These calculated values have been blurred a little, so none is exact

{"formula": "2H-AlN", "case": "Be–vacancy complex (Be_Al–V_Al)", "xc": "approximate hybrid DFT (HSE06)", "remark": "Be_Al–v_Al can rearrange into a lower defect; v_Al can rearrange into a lower defect", "pairing energy for (Be_Al–V_Al)⁰ formed from Be_Al⁰ + V_Al⁰ (positive means attraction) [eV]": 1.18}
{"formula": "hafnon (HfSiO4)", "case": "B–Ti complex (B_Si–Ti_Hf)", "xc": "approximate hybrid DFT (HSE06)", "pairing energy for (B_Si–Ti_Hf)²⁻ formed from B_Si⁻ + Ti_Hf⁻ (positive means attraction) [eV]": -0.58}
{"formula": "monoclinic ZrO2", "sg": "P2_1/c, No. 14", "case": "Y–H complex (Y_Zr–H_i)", "xc": "approximate hybrid DFT (HSE06)", "pairing energy for (Y_Zr–H_i)²⁻ formed from Y_Zr⁻ + H_i⁻ (positive means attraction) [eV]": -0.39}
{"formula": "cubic diamond (C)", "case": "B-vacancy complex (B_C–V_C)", "xc": "approximate hybrid DFT (HSE06)", "pairing energy for (B_C–V_C)²⁻ formed from B_C⁻ + V_C⁻ (positive means attraction) [eV]": -0.84}
{"formula": "bixbyite In2O3", "sg": "Ia-3, No. 206", "case": "Mg–Si complex (Mg_In–Si_In)", "xc": "approximate hybrid DFT (HSE06)", "remark": "the host may rearrange around Mg_In–Si_In(+2); the host may rearrange around Mg_In(+1)", "pairing energy for (Mg_In–Si_In)²⁺ formed from Mg_In⁺ + Si_In⁺ (positive means attraction) [eV]": 0.78}
{"formula": "monoclinic HfO2", "sg": "P2_1/c, No. 14", "case": "Y–Y complex (Y_Hf–Y_Hf)", "xc": "approximate hybrid DFT (HSE06)", "pairing energy for E_F at midgap (positive means attraction) [eV]": -0.24}
{"formula": "4H-SiC", "sg": "P6_3mc, No. 186", "case": "C–Si complex (C_Si–Si_C)", "xc": "approximate hybrid DFT (HSE06)", "pairing energy for (C_Si–Si_C)⁺ formed from C_Si⁰ + Si_C⁺ (positive means attraction) [eV]": 2.41}
{"formula": "beta-Ga2O3", "sg": "C2/m", "case": "Al on Ga's site next to Zn on Ga's site", "xc": "approximate hybrid DFT (HSE06)", "pairing energy for (Al_Ga–Zn_Ga)⁺ formed from Al_Ga⁰ + Zn_Ga⁺ (positive means attraction) [eV]": -0.02}
{"formula": "CaF2", "sg": "Fm-3m, No. 225", "case": "F–H complex (F_i–H_i)", "xc": "approximate hybrid DFT (HSE06)", "pairing energy for (F_i–H_i)²⁻ formed from F_i⁻ + H_i⁻ (positive means attraction) [eV]": -0.54}
{"formula": "InGaZnO4", "sg": "P2/m, No. 10", "case": "Hf–O complex (Hf_In–O_i), ordered alloy", "xc": "approximate hybrid DFT (HSE06)", "pairing energy for (Hf_In–O_i)⁺ formed from Hf_In⁺ + O_i⁰ (positive means attraction) [eV]": 0.32}
{"formula": "wurtzite GaN", "sg": "P6_3mc, No. 186", "case": "Li–Zn complex (Li_Ga–Zn_Ga)", "xc": "approximate hybrid DFT (HSE06)", "pairing energy for (Li_Ga–Zn_Ga)⁻ formed from Li_Ga⁰ + Zn_Ga⁻ (positive means attraction) [eV]": 0.51}
{"formula": "cubic InP", "sg": "F-43m, No. 216", "case": "Cd–Mg complex (Cd_In–Mg_In)", "xc": "approximate hybrid DFT (HSE06)", "remark": "the host may rearrange around Cd_In–Mg_In(0)", "pairing energy for (Cd_In–Mg_In)⁰ formed from Cd_In⁻ + Mg_In⁻ + 2 h⁺ (positive means attraction) [eV]": -0.13}
{"formula": "α-quartz SiO2", "sg": "P3221", "case": "Al on Si's site next to Ga on Si's site", "xc": "approximate hybrid DFT (HSE06)", "remark": "the host may rearrange around Al_Si–Ga_Si(+1)", "pairing energy for E_F at the VBM (positive means attraction) [eV]": 1.15}
{"formula": "wurtzite ZnO", "sg": "P6_3mc, No. 186", "case": "N–Na complex (N_O–Na_Zn)", "xc": "approximate hybrid DFT (HSE06)", "remark": "N_O–Na_Zn(+4) may not be converged; the host may rearrange around N_O(+3); a level of Na_Zn may be missing", "pairing energy for (N_O–Na_Zn)⁴⁺ formed from N_O³⁺ + Na_Zn⁻ + 2 h⁺ (positive means attraction) [eV]": 2.98}
{"formula": "HfZrO4", "sg": "Pc", "case": "Sr on Hf's site next to Y on Zr's site, an ordered alloy", "xc": "approximate hybrid DFT (HSE06)", "remark": "the host may rearrange around Sr_Hf–Y_Zr(+1); the host may rearrange around Sr_Hf(+2); the host may rearrange around Y_Zr(+1)", "pairing energy for Fermi level at the host's own trapped hole's level (positive means attraction) [eV]": -0.11}
{"formula": "alpha-Al2O3", "case": "C–Ca complex (C_Al–Ca_Al)", "xc": "approximate hybrid DFT (HSE06)", "pairing energy for neutral defects (positive means attraction) [eV]": 5.97}